a-La$_{0.56}$Hf$_{0.23}$Al$_{0.21}$O$_{1.615}$ / ML-r²SCAN+rVV10 (remark: a learned potential made the glass) / Young's modulus of elasticity 97 GPa
Sr$_8$Zn$_7$Ga$_{21}$Pd$_4$ intermetallic [C2/m, monoclinic] / ML-r²SCAN / bare plasma frequency ω$_{pl}$ 3.28 eV
Sr$_2$NF [Fd$\bar{3}$m, cubic], for T = 300 K / ML-r²SCAN / isotopically pure lattice thermal conductivity 2.41 W/m-K
a-W$_{0.52}$Na$_{0.48}$O$_{1.8}$ / ML-r²SCAN (remark: a learned potential made the glass) / static dielectric constant 8.8
ZrRuO$_4$ (zirconium ruthenium oxide) [I4$_1$/amd, tetragonal] / ML-HSE06 / electronic contribution to the dielectric constant 6.81
amorphous Al78Ta17Sb5 oxynitride with 5% N / ML-r²SCAN+rVV10 (remark: a learned potential made the glass) / Young's modulus of elasticity 150 GPa
BaTe$_3$(001) grown on rhombohedral InSe(0001) / ML-r²SCAN+rVV10 with HSE06 band edges / valence band lineup (BaTe$_3$ measured from InSe) -0.68 eV
BaCo$_2$GeO$_6$ [C2/c, monoclinic] / ML-r²SCAN+U / hole mass 6.6 m_0